Estimated by a model fitted to DFT

We ran ML-predicted r²SCAN+rVV10 on Im-3m Fe(110) on Pm-3m Ti3InN(100) and found that its interfacial work of separation is 4.13 J/m². When hexagonal CdBr₂ (0001) with a trigonal Co₂AlSi₂ (0001) overlayer is calculated with ML-predicted r²SCAN+rVV10 (remark: this method failed a lab check: work of separation), the interfacial work of separation is 0.26 J/m².